Estimates, from a fitted model

Each compound, then its ML-estimated fundamental band gap [electron volts]
Ba$_{3}$In$_{2}$(VO$_{4}$)$_{4}$, 2.74
LaTmV2O8, 3.44
K₂DyAg₀.₁₅Cu₂.₈₅Te₄, 1.19
Ge0.2SeSn0.8, 0.90
trigonal Cs$_{3}$Sb$_{1.38}$Bi$_{0.62}$Cl$_{9}$ (#150), 2.80
BiI$_{0.1}$Br$_{0.9}$, 0.31
cubic Ca$_{1.8}$Cd$_{1.2}$PCl$_{3}$ (#221), 2.74
Ge2Sb2Te2Se0.9S2.1, 0.86
Mg$_{0.94}$Zn$_{0.06}$S, 5.05
Sr3SbS0.46N0.46O0.06 (Pm-3m), 1.27
CdCu2SnO4, 1.59
CsPHO$_{3}$F, 7.33
Ag$_{2}$In$_{2}$Se$_{6}$Sn, 1.30
Na$_{0.4}$ZnAg$_{1.6}$SnS$_{4}$, 1.96
Zn$_{0.84}$Mn$_{0.16}$S, 3.49
Cs0.4Tl0.9In0.6Cl3, 3.67
K$_{2}$SbAgO$_{4}$, 2.62
CuCS$_{0.05}$I$_{0.04}$N$_{0.95}$O, 3.76
Sm2Co2Te2O3 (I4/mmm), 1.25
Cd9In2Te2Se6S4, 1.66
Mn$_{0.32}$Ni$_{0.68}$SnN$_{2}$, 1.21
CK$_{3}$N$_{2}$, 3.61
Sm4Se3Te2.8O1.2, 1.02
hexagonal Ta$_{7}$Hg$_{3}$N$_{19}$ (#176), 1.72